These calculated values have been blurred a little, so none is exact

approximate HSE06 gives Al on In's site next to N on O's site in bixbyite In2O3 an energy gain upon Al_In(0) + N_O(+1) → Al_In–N_O(+1) of 0.36 eV.

approximate HSE06 gives Al occupying one Zr site immediately neighbouring the Cl-on-O substitution in monoclinic ZrO2 in P21/c a E_B (neutral) of 5.96 eV.

approximate r2SCAN predicts that vacancy-mediated Ge_Ga (V_Ga partner) [-2] in zinc-blende GaP has a diffusion barrier (in all three dimensions) of 2.37 eV.

approximate HSE06 gives Li substituting for Ga paired with a Sn_Ga substitution in hexagonal GaN a transition level for +1/0 relative to the VBM of 0.65 eV.

approximate HSE06 predicts that vacancy-mediated Ga_Sc (V_Sc partner) in the -3 charge state in bixbyite Sc2O3 has a migration enthalpy (in all three dimensions) of 2.46 eV.

approximate HSE06 gives Zr on Y's site next to Zr on Y's site in bixbyite Y2O3 a +2/0 ionization level above the VBM of 4.91 eV.

approximate HSE06 predicts that Si replacing a Hf atom paired with a Ta_Hf substitution in Hf0.5Zr0.5O2 in hafnia's polar orthorhombic form, with Hf and Zr in alternate (001) planes (remark: some electrons of Si_Hf–Ta_Hf(-2) may be the host's own; some electrons of Si_Hf–Ta_Hf(-4) may be the host's own; Si_Hf–Ta_Hf(-4) may not be converged) has a -2/-4 charge-state transition energy above the VBM of 5.31 eV.

approximate HSE06 predicts that the Si_N-Si_N pair in beta-Si3N4 in P63/m has a binding energy (positive if they attract) (Si_N(-1) + Si_N(-1) → Si_N–Si_N(-2)) of 0.08 eV.

approximate HSE06 gives the nearest-neighbour pair of Li substituting for Zn and one W atom in place of a host In atom in crystalline InGaZnO4, with Ga and Zn ordered in rows a binding energy, neutral complex from neutral partners of 2.88 eV.

approximate r2SCAN gives vacancy-assisted Au on Ta sites (with V_Ta) in bcc Ta an activation energy for migration (in all three dimensions) of 1.59 eV.

approximate HSE06 gives a vacancy left by a missing Ge atom immediately neighbouring substitutional Sn on the Ge site in zinc-blende SiGe in F-43m (an ordered alloy) (remark: Sn_Ge–v_Ge(0) can rearrange into a lower defect; Sn_Ge–v_Ge(-1) can rearrange into a lower defect) a 0/-1 level below the conduction band minimum of 0.23 eV.

approximate HSE06 gives a vacancy on the Si sublattice paired with the O-on-N substitution at nearest-neighbour distance in orthorhombic Si2N2O (remark: O_N–v_Si can rearrange into a lower defect; v_Si can rearrange into a lower defect) a charge-conserving binding energy for O_N(+1) + v_Si(0) → O_N–v_Si(+1) of 1.91 eV.

approximate HSE06 predicts that the Cl_S-H_i pair in 2H-MoS2 has a binding energy (positive if they attract) (Fermi level at the valence band's top) of -0.4 eV.

approximate HSE06 predicts that substitutional Pt on the Si site adjacent to the Li_i defect in diamond cubic Si in Fd-3m has a binding energy (Fermi level at the valence band's top) of -0.05 eV.

approximate r2SCAN predicts that migration of interstitial zirconium in SiO2 in P3221 (α-quartz, charge +2, unpaired electrons: 2) has a migration energy (along [0 0 1]) of 0.19 eV.

approximate r2SCAN gives the interstitial Zr atom [+1] in GaSb (zinc-blende, unpaired electrons: 3) (remark: If the spin changes on the way, to 1 unpaired electrons, the barrier in r2SCAN could be as low as 1.47 eV) a migration enthalpy (in all three dimensions) of 1.83 eV.

approximate r2SCAN predicts that B on interstitial sites in TaC (rock-salt) has a hopping barrier for long-range diffusion (in all three dimensions) of 1.07 eV.

approximate r2SCAN gives interstitial P diffusion in LaAlO3 in R-3c (rhombohedral, charge +5) (remark: r2SCAN's barrier changed by +0.54 eV from the smaller supercell to the larger, so it may not be converged in the cell's size) a migration barrier (in all three dimensions) of 1.66 eV.

approximate HSE06 gives a single N atom replacing O next to the Si-on-Ga substitution in β-Ga2O3 (remark: the host may rearrange around N_O–Si_Ga(+6); N_O–Si_Ga(+6) may not be converged; N_O–Si_Ga(+5) is lower with its parts further apart; N_O–Si_Ga(+5) has rearranged away from the named sites; the host may rearrange around N_O–Si_Ga(+5); N_O–Si_Ga(+5) may not be converged) a +6/+5 level relative to the VBM of 0.55 eV.

approximate HSE06 predicts that B migration by the interstitial mechanism in SnO in P4/nmm (tetragonal, charge +1) (remark: r2SCAN's barrier changed by +0.57 eV from the smaller supercell to the larger, so it may not be converged in the cell's size) has an energy barrier for diffusion (excluding formation) (within the (0 0 1) plane) of 0.85 eV.

approximate HSE06 gives a complex of substitutional Si on the As sublattice and an As vacancy in zinc-blende GaAs (remark: v_As can rearrange into a lower defect) a binding energy associated with Si_As(-1) + v_As(-1) → Si_As–v_As(-2) of -0.5 eV.

approximate HSE06 gives He_i in the 0 charge state in ZnTe in F-43m (zinc-blende) a rate-limiting migration barrier (in all three dimensions) of 0.54 eV.

approximate r2SCAN predicts that Hf_Al bound to a nearest-neighbour Al vacancy in the -2 charge state in AlN (wurtzite) has an activation energy for migration (in all three dimensions) of 2.87 eV.

approximate HSE06 predicts that F_O–V_O pair, q = +3 in rutile TiO2 (remark: The guest and the vacancy have formal charges of one sign, so they may repel, and be kept together only by the definition) has a migration barrier (in all three dimensions) of 1.38 eV.